Machine-learning estimates, not calculations

ML-HSE06 predicts that the W_Ga-Na_i complex in beta-Ga2O3 [C2/m] has an association energy for W_Ga(+3) + Na_i(+1) → W_Ga–Na_i(+4) of -1.07 eV.
ML-HSE06 predicts that a nearest-neighbor pair of substitutional W on the Ga sublattice and C at an As site in zinc-blende GaAs has a binding energy (positive if they attract) (C_As(-1) + W_Ga(+2) → C_As–W_Ga(+1)) of 0.67 eV.